Estimated by a model fitted to DFT

With ML-r2SCAN+rVV10, we obtain for a film of TiRe(110) on CaTi2O4(021) a W_sep of 3.9 J m⁻².
With ML-r2SCAN+rVV10, we obtain for Fm-3m Rb2SnCl6(111) on Pnnm RuAs2(001) a W_sep of 0.7 J m⁻².